Estimated by a model fitted to DFT

Formula; Method; Remark; Work of separation [J m-2]
film of tetragonal Hf2Si(101) on WC-type ZrTe(10-11); ML-r²SCAN+rVV10; -; 2.65
film of cubic RhSi(111) on hexagonal MoSe2(0001); ML-r²SCAN+rVV10; this method failed a lab check: work of separation; 1.17
film of cubic NbC(100) on cubic ScPd3(100); ML-r²SCAN+rVV10; -; 2.47
P42/nmc HfO2(101) on R-3m NaRhO2(0001); ML-r²SCAN+rVV10; -; 0.76
Pm-3m TiIr3(110) on P-31m Ta2N(10-10); ML-r²SCAN+rVV10; -; 4.92
film of trigonal MgCl2(0001) on trigonal Ac2O3(01-11); ML-r²SCAN+rVV10; -; 0.51
film of orthorhombic TlF3(101) on cubic C(110); ML-r²SCAN+rVV10; -; 1.51
film of B1 LaBi(100) on tetragonal CoPt(001); ML-r²SCAN+rVV10; -; 2.51
film of cubic HfRu(110) on hexagonal TaS2(0001); ML-r²SCAN+rVV10; -; 2.51
P-3m1 Ho2O2Se(01-11) on R-3 CaPtF6(12-32); ML-r²SCAN+rVV10; -; 0.93
film of tetragonal Mn2Au(110) on face-centered cubic Pb(100); ML-r²SCAN+rVV10; -; 1.46
film of trigonal SrMg2N2(10-11) on rhombohedral InSe(0001); ML-r²SCAN+rVV10; -; 0.44
film of A15 Nb3Te(110) on CaF2-type NiSi2(110); ML-r²SCAN+rVV10; -; 4.18
P6/mmm HfB2(11-20) on P63/m Ca5P3O12F(11-20); ML-r²SCAN+rVV10; this method failed a lab check: work of separation; 1.38
film of body-centered cubic Ta(100) on tetragonal YSi2(001); ML-r²SCAN+rVV10; -; 4.32
Im-3m Cr(110) on C2/m Ga4GeO8(001); ML-r²SCAN+rVV10; this method failed a lab check: work of separation; 3.39